ML estimates for real and hypothetical materials

Formula	Symmetry	Functional	Bulk resistivity at room temperature [μΩ·cm]
NbTi2TaHf2	#123	ML-PBEsol + SOC	86
Ni3Sc5Ge4	#193	ML-r²SCAN	61
Co5FeIn4Si7	#21	ML-r²SCAN	31.9
Ba3Sc5Be39Si6Pt4	#71	ML-r²SCAN	32.4
Nb4SrO6	#123	ML-r²SCAN	37.3
YGe2	#28	ML-PBEsol + SOC	41.5
Sc2CuZn4	Fmmm	ML-r²SCAN	27.5
Y2NiPt3Ge4	P-4m2	ML-GGA-PBEsol	30.0
Ag2MgY3La2	#71	ML-r²SCAN	105
NiGdSi2	#139	ML-GGA-PBEsol	31.0
Fe2CS	R-3m	ML-r²SCAN	65
Cu8Si7GePd8	#63	ML-r²SCAN	22.9
Mg9Y4N3	#166	ML-r²SCAN	19.0
Ti8Zn3Fe2Cu3	I4/mmm	ML-GGA-PBEsol	59
Pt2Rh2Re	#12	ML-r²SCAN	22.0
AuRhBa4	#15	ML-r²SCAN	79